Output of a DFT surrogate for real and hypothetical materials:

Task: estimate the ML-HSE06 on a learned potential's paths result for sulfur vacancy hopping in Cd7Ga8SnP8S8 in P1, no. 1 (ion charge: -2, path: the easiest).
Answer: E_m 1.48 eV

Q: What does ML-r2SCAN+rVV10 give for GaMoTe2 in P-1, no. 2?
A: The rigidity modulus is 21.2 GPa.